{"compound": "HfSeS3", "space_group": "Pnma, no. 62", "method": "ML-r2SCAN+rVV10", "isotope-pure κph at room temperature, averaged over directions (BTE, r2SCAN) [W m-1 K-1]": 5.5}